Approximate values: calculated results with some random noise added.

In the approximate HSE description of Li on Zn's site next to a vacancy of In in InGaZnO4 (P2/m, an ordered alloy) (remark: Li_Zn–v_In(0) can rearrange into a lower defect; the host may rearrange around Li_Zn–v_In(0); Li_Zn–v_In can rearrange into a lower defect; the host may rearrange around v_In(0)), the binding energy (positive if they attract) (between neutral defects) is about 1.6 eV.
The approximate HSE06 (Ansatz, on a learned potential's structure, coarse mesh) prediction for the segregation energy per defect of a Σ5(210) grain boundary in Mo with O at interstitial site 1, S at interstitial site 2 and a vacancy at the loose site (2-fold supercell) is -1.99 eV.
The value we adopt for the approximate HSE top of the highest hop in which the guest moves of N migration by the vacancy mechanism in InGaAs2 (P-4m2, ordered zinc-blende, on As's site, paired with a vacancy of As, charge +1) is 3.06 eV.
Approximate PBE0 binding energy (positive if they attract) (Zn_Al(-1) + v_N(+2) → Zn_Al–v_N(+1)) for a defect pair of a Zn substitutional on Al and a N monovacancy (Zn_Al–V_N) in AlN: 2.02 eV.
Our approximate r²SCAN estimate of the unrelaxed work of separation for CaPb on amorphous HfO2 (remark: a learned potential made the glass) is 2.00 J/m².
The approximate r²SCAN functional places the activation energy of diffusion for vacancy-mediated In diffusion on the Cu sublattice in Cu at about 1.94 eV.
For vacancy-mediated Au diffusion on the Cu sublattice in Cu, the solute-vacancy binding energy (positive if they attract) at the approximate r²SCAN level of theory is 0.2 eV.
The table lists the approximate r2SCAN (Ansatz, on a learned potential's structure, mesh ang: 24) segregation energy per defect for the W Σ3(112) grain boundary with Si substituted at the loose site as -0.37 eV.
Estimated metastable transition level above valence band (0/-1) for a defect pair of an As substitutional on Si and a Zr substitutional on Si (As_Si–Zr_Si) in alpha-quartz SiO2 (remark: the host may rearrange around As_Si–Zr_Si(-1)) (approximate r²SCAN): 2.34 eV.
With the approximate HSE functional, the binding energy (positive if they attract) (between neutral defects) for a defect pair of a P substitutional on Se and a Re substitutional on W (P_Se–Re_W) in 2H-WSe2 (remark: the donor level of Re_W is probably too deep) works out to 2.07 eV.
Applied to S_Ge on the film side of the a-Ti0.62(Si,Ge)0.38/Si0.5Ge0.5 interface (site 10, coordinated by 8 Ti and 1 Si, sample 1), approximate HSE06 with spin–orbit coupling gives the shift of the electron barrier as 0.03 eV.
For the junction between Al0.25Ga0.75As and In0.5Ga0.5P, strained to GaAs (001), the electron barrier from the first layer into the second at the approximate HSE06 with spin–orbit coupling level of theory is 0.1 eV.
For a defect pair of a Cl substitutional on C and H at an interstitial site (Cl_C–H_i) in 4H-SiC, the transition level below conduction band (0/-1) expected from approximate HSE is 0.35 eV.
In approximate r²SCAN, the segregation energy per defect associated with a (10-13) grain boundary in Ru with C in hole 1 and C in hole 3 is about -0.4 eV.
Note on 1L-BiOCl/1L-MoSTe (remark: unreliable, as it has next to no gap; this method failed a lab check: barrier for holes): hole barrier from the lower sheet into the upper with approximate r2SCAN+rVV10 with HSE06 band edges is about 2.87 eV.
Checked the approximate r²SCAN segregation energy (from the interior of Al0.25Ga0.75As) for In substituting for Al or Ga at the Al0.25Ga0.75As/GaAs(001) interface (areal density 1.56 × 10¹⁴ cm⁻²) and got about 0.01 eV.
Within approximate r²SCAN, the migration barrier (in all three dimensions) for Sn migration by the vacancy mechanism in GaAs (F-43m, zinc-blende, on Ga's site, paired with a vacancy of Ga, charge -2) comes to about 2.02 eV.
